I2RuIn in P4/mmm, (102) surface by ML-r²SCAN → work function 4.4 eV
RhCa2H5 in P21/m, (100) face, from the bulk band edges by ML-HSE → valence band maximum below the vacuum level 3.3 eV
Co2LaP2 in I4/mmm by ML-r²SCAN (remark: without LO-TO splitting) → highest-frequency Γ mode without LO–TO splitting 374 cm⁻¹
amorphous Ti0.68Si0.22Lu0.1O1.645N0.203 by ML-r2SCAN+rVV10 (remark: a learned potential made the glass) → formation energy per atom -3.1 eV per atom
Al2Mg2Te3S2 in P-3m1 by ML-HSE → estimated E_gap 2.4 eV
IrBaO4 in Pm, O self-interstitial by ML-r2SCAN with HSE06 band edges (remark: further charges may be stable) → E(+1/0) - E_VBM 0.9 eV
amorphous Sc0.9Nb0.1O0.97N0.42 on monolayer WS2 by ML-r2SCAN with hybrid band edges (remark: a learned potential made the glass; this method failed a lab check) → electron injection barrier 1.7 eV
Be4MgSe2S3 in C2 by ML-HSE06+D3 → enthalpy of formation -1.1 eV per atom
AgSbSe2 in P4/mmm, (103) surface by ML-r²SCAN → E_ad of H using r²SCAN 0.3 eV
RhCu2SeS2 in C2/m by ML-HSE → estimated E_gap 0.0 eV
a-Se67Si18Au15 by ML-r2SCAN with HSE06's shift (remark: a learned potential made the glass; this method failed a lab check) → estimated E_g (Tauc) 1.4 eV
In0.25Ga0.75As/Al0.5625Ga0.4375P on GaAs(110) by ML-HSE06 + SOC (remark: this method failed a lab check) → valence band lineup (In0.25Ga0.75As measured from Al0.5625Ga0.4375P) 0.8 eV